Machine-learning estimates, not calculations

1. SnS₂(0001) [P3̄m1] covered by Cr₅B₃(112) [I4/mcm]: ML-estimated r²SCAN+rVV10 (remark: this method failed a lab check: work of separation) work of separation per unit area 3.64 J/m²
2. Pd₂Si(112̄1) (Fe2P type)–Ta(110) interface: ML-estimated r²SCAN+rVV10 (remark: this method has passed no lab check, and failed one on pairs that react) interface separation energy 4.04 J/m²
3. I41md NbAs(101) on F-43m ZnTe(110): ML-estimated r²SCAN+rVV10 (remark: this method failed a lab check: work of separation) work of separation per unit area 1.34 J/m²
4. Al(111) [Fm3̄m] covered by ScGe₂(021) [Cmcm]: ML-estimated r²SCAN+rVV10 work of separation per unit area 1.83 J/m²
5. TlF(001) [Pbcm] covered by SrHg(110) [Pm3̄m]: ML-estimated r²SCAN+rVV10 (remark: this method failed a lab check: work of separation) work of separation per unit area 1.21 J/m²
6. CdS(110) [F4̄3m] covered by Pt₂Ge(101̄0) [P6̄2m]: ML-estimated r²SCAN+rVV10 (remark: this method failed a lab check: work of separation) work of separation per unit area 1.22 J/m²
7. ZrO₂(111) [Fm3̄m] covered by CoSi₂(111) [Fm3̄m]: ML-estimated r²SCAN+rVV10 (remark: this method failed a lab check: work of separation) work of separation per unit area 1.78 J/m²
8. Fm-3m PbF2(111) on P-6m2 InSe(0001): ML-estimated r²SCAN+rVV10 work of separation per unit area 0.31 J/m²
9. SrO₂(001) [I4/mmm] covered by GeAsSe(001) [Pnna]: ML-estimated r²SCAN+rVV10 work of separation per unit area 0.33 J/m²
10. VB₂(101̄2) [P6/mmm] covered by ZrC(100) [Fm3̄m]: ML-estimated r²SCAN+rVV10 work of separation per unit area 2.82 J/m²
11. Ti(101̄0) [P6₃/mmc] covered by VN(100) [Fm3̄m]: ML-estimated r²SCAN+rVV10 work of separation per unit area 4.63 J/m²
12. WTe₂(001) [Pmn2₁] covered by ScGe(010) [Cmcm]: ML-estimated r²SCAN+rVV10 work of separation per unit area 0.95 J/m²